Calculated results with some random noise added

| crystal | space group | system | theory | remark | result |
|---|---|---|---|---|---|
| BAs | F-43m | migration of interstitial Be, zinc-blende, charge +2 | approximate r2SCAN | - | hopping barrier for long-range diffusion (in all three dimensions) 1.42 eV |
| beta-Si3N4 | - | complex of the Ge-on-Si substitution and a single Si atom replacing N at nearest-neighbour separation | approximate HSE06 | Ge_Si–Si_N(+1) can rearrange into a lower defect; the host may rearrange around Ge_Si–Si_N(+1); Ge_Si–Si_N can rearrange into a lower defect | binding energy (positive if they attract) (Ge_Si(0) + Si_N(+1) → Ge_Si–Si_N(+1)) 0.57 eV |
| hexagonal BN | - | C substituting for B next to Mg substituting for B | approximate HSE06 | - | (+1/0) level measured from the valence band maximum 1.07 eV |
| 4H-SiC | P63mc | complex of Ga at a Si site and a P atom occupying a Si site | approximate HSE06 | - | binding energy for Ga_Si(-1) + P_Si(+1) → Ga_Si–P_Si(0) 0.54 eV |
| zinc-blende ZnSe | - | substitutional Al on the Zn site in the first coordination shell of one In atom in place of a host Zn atom | approximate HSE06 | - | ε(+2/0) referenced to the valence band edge 2.36 eV |
| zinc-blende SiGe | - | P on Ge's site next to a vacancy of Ge, an ordered alloy | approximate HSE06 | P_Ge–v_Ge(+1) can rearrange into a lower defect; P_Ge–v_Ge(0) can rearrange into a lower defect; P_Ge–v_Ge can rearrange into a lower defect | thermodynamic charge transition level (+1/0) from the valence band -0.24 eV |
| bixbyite Sc2O3 | - | 0 state of Ni_i | approximate r2SCAN | - | migration enthalpy (in all three dimensions) 0.91 eV |
| monoclinic HfO2 | - | Ca on Hf's site next to Ca on Hf's site | approximate HSE06 | - | binding energy (Fermi level at the conduction band's bottom) -0.72 eV |
| β-Ga2O3 | - | S on interstitial sites in the 0 charge state | approximate r2SCAN | - | migration barrier (along [0 1 0]) 1.07 eV |
| sapphire (Al2O3) | - | C atom occupying an Al site paired with C at an Al site | approximate HSE06 | the host may rearrange around C_Al–C_Al(0); C_Al–C_Al(0) may not be converged | ε(0/-2) above the valence band maximum 5.66 eV |
| Ge-I | - | Bi on the Ge sublattice with a single Bi atom replacing Ge as its nearest neighbour | approximate HSE06 | - | location of ε(+2/0) above the valence band edge 0.88 eV |
| zinc-blende GaP | - | N on P's site next to a vacancy of Ga | approximate HSE06 | N_P–v_Ga can rearrange into a lower defect; v_Ga can rearrange into a lower defect | binding energy (positive if they attract) (N_P(0) + v_Ga(-2) → N_P–v_Ga(-2)) 0.23 eV |
| bulk 2H-WS2 | - | nearest-neighbour configuration of the V_W defect and substitutional Re on the W site | approximate HSE06 | the donor level of Re_W is probably too deep | binding energy (positive if they attract) (Re_W(+1) + v_W(-1) → Re_W–v_W(0)) 0.41 eV |
| bixbyite Y2O3 | - | nearest-neighbour pair of an extra H atom between lattice sites and N substituting for O | approximate HSE06 | - | neutral complex dissociation energy 4.49 eV |
| GaSb | F-43m | interstitial N diffusion, zinc-blende, charge -1 | approximate r2SCAN | r2SCAN's barrier changed by -0.35 eV from the smaller supercell to the larger, so it may not be converged in the cell's size; The final single points moved r2SCAN's barrier by +0.31 eV, so it depends on the k-points, or on which electronic state a run finds | long-range migration barrier (in all three dimensions) 1.35 eV |
| silicon | - | interstitial Cu atom immediately neighbouring a single Sn atom replacing Si | approximate HSE06 | - | complex binding energy with E_F at the conduction band's bottom 0.36 eV |
| hexagonal GaN | - | empty Ga lattice site and interstitial F side by side | approximate HSE06 | v_Ga–F_i(0) can rearrange into a lower defect; v_Ga–F_i can rearrange into a lower defect | 0/-1 thermodynamic level below the CBM 1.5 eV |
| wurtzite ZnO | - | P(i), q = +5 | approximate r2SCAN | r2SCAN's barrier changed by +0.45 eV from the smaller supercell to the larger, so it may not be converged in the cell's size; In r2SCAN another form that isn't compact lies up to 0.2 eV below the one that the barrier counts from | migration energy (in all three dimensions) 1.85 eV |
| α-quartz SiO2 | - | Li atom at an interstitial site beside C in place of one Si atom | approximate HSE06 | C_Si–Li_i can rearrange into a lower defect | pair binding energy for a Fermi level at mid-gap 0.36 eV |
| monoclinic ZrO2 | - | F substituting for O adjacent to the V_Zr defect | approximate HSE06 | the host may rearrange around F_O–v_Zr(0); F_O–v_Zr can rearrange into a lower defect | transition level above valence band (0/-3) 1.67 eV |
| diamond | - | Sn on C's site next to interstitial H | approximate HSE06 | - | thermodynamic +1/0 level above the valence band 2.63 eV |
| InGaZnO4 | P2/m | Al_Ga substitution paired with a V_In vacancy, an ordered alloy | approximate HSE06 | Al_Ga–v_In(-2) can rearrange into a lower defect; Al_Ga–v_In can rearrange into a lower defect | E(-2/-3) − E_VBM 1.66 eV |
| Y3Al5O12 | Ia-3d | Ni_int carrying total charge 0, garnet | approximate HSE06 | - | hopping barrier for long-range diffusion (in all three dimensions) 0.47 eV |
| zinc-blende InP | - | 1NN complex of the Se_P substitutional defect with an empty In lattice site | approximate HSE06 | Se_P–v_In can rearrange into a lower defect | ε(-1/-2) − E_V 0.34 eV |
| hexagonal La2O3 | - | vacancy of O next to interstitial H | approximate HSE06 | - | binding energy (positive if they attract) (v_O(+2) + H_i(+1) → v_O–H_i(+3)) -0.18 eV |
| MgO | Fm-3m | vacancy on the Mg site beside N replacing an O atom | approximate HSE06 | N_O–v_Mg can rearrange into a lower defect | binding energy when E_F lies at the conduction band's bottom -1.44 eV |
| wurtzite AlN | P63mc | first-neighbour pair formed by a single S atom replacing N and S at a site normally held by N | approximate HSE06 | - | binding energy associated with S_N(0) + S_N(0) + e⁻ → S_N–S_N(-1) -0.31 eV |
| 2H-MoS2 | - | P substituting for S paired with the N-on-S substitution at nearest-neighbour distance | approximate HSE06 | - | energy released by the reaction N_S(0) + P_S(-1) + h⁺ → N_S–P_S(0) 0.54 eV |
| rutile GeO2 | - | Hf(Ge) diffusing via V(Ge) with charge -4 | approximate r2SCAN | - | activation energy for migration (along [1 1 0]) 3.38 eV |
| NiSi2 | - | B interstitial, fluorite-type | approximate r2SCAN | - | kinetic barrier to long-range diffusion (at least along [1 0 0]) 0.3 eV |
| tetragonal SrTiO3 | - | interstitial Br atoms [-1] | approximate r2SCAN | r2SCAN's barrier changed by +0.34 eV from the smaller supercell to the larger, so it may not be converged in the cell's size | migration energy (in all three dimensions) 1.97 eV |
| zinc-blende AlAs | - | Cl interstitial, q = +1 | approximate r2SCAN | - | long-range migration barrier (in all three dimensions) 1.47 eV |